According to ML-r²SCAN, La3Ag3Zn (C2/m, monoclinic) has a cohesive energy of 3.39 eV/atom.